Learned estimates of DFT results:

According to ML-r2SCAN+rVV10 with HSE06 band edges, O on the Bi site (OBi) in Bi2OSr4 [I4mm] (in the growth that favours it most) (remark: further charges may be stable) has a formation energy with Fermi level in mid gap of 1.69 eV.

According to ML-r2SCAN with HSE06 band edges, Se replacing Nb (SeNb) in CsKNb2O18Ti6 [Pm-3m] (in the growth that favours it most) (remark: further charges may be stable) has a formation energy with Fermi level in mid gap of 0.33 eV.

According to ML-r2SCAN with HSE06 band edges, In on the Y site (InY) in In7O12Y [R3] (in the growth that favours it most) (remark: further charges may be stable) has a formation energy with Fermi level in mid gap of -0.19 eV.

At the ML model of the study of a defect (r2SCAN, against HSE06's band edges) level, Th replacing Ta (ThTa) in Ca2O8ReScTa [Cc] (remark: further charges may be stable) shows a defect's formation energy in mid-gap, under the growth that favours it of 0.71 eV.

At the ML model of the study of a defect (r2SCAN, against HSE06's band edges) level, a H interstitial (H_i) in AlGa2InO6 [C2/c] (remark: further charges may be stable) shows a defect's formation energy in mid-gap, under the growth that favours it of 0.07 eV.

At the ML model of the study of a defect (r2SCAN, against HSE06's band edges) level, Sb replacing Si (SbSi) in CdN2Si [Pna2_1] (remark: further charges may be stable) shows a defect's formation energy in mid-gap, under the growth that favours it of 2.31 eV.

According to an ML model of the study of a defect (r2SCAN, against HSE06's band edges), a H interstitial (H_i) in BaO12Sr3Ti4 [P4/mmm] (remark: further charges may be stable) has a defect's formation energy in mid-gap, under the growth that favours it of 0.33 eV.

At the ML-r2SCAN with HSE06 band edges level, Co replacing Ge (CoGe) in AsCdGeP [I2_12_12_1] (in the growth that favours it most) (remark: further charges may be stable) shows a formation energy with Fermi level in mid gap of 2.14 eV.